{"formula": "Ag2GeTeSe2(011)", "sg": "Imm2, orthorhombic", "case": "from the bulk band edges", "xc": "ML-r2SCAN meta-GGA", "ionisation energy [eV]": 5.2}
{"formula": "Sr6CrN5", "sg": "P63/mcm, hexagonal", "case": "at 300 K", "xc": "ML-r2SCAN meta-GGA", "isotope-pure lattice thermal conductivity (LTC) [W m⁻¹ K⁻¹]": 2.7}